Task: estimate the ML-r2SCAN result for Cs3NdSb2O6 (space group P-3m1).
Answer: formation enthalpy -2.1 eV atom⁻¹

Task: estimate the ML-r2SCAN result for Be$_{3}$AsO$_{5}$ (space group No. 147).
Answer: formation enthalpy -2.3 eV atom⁻¹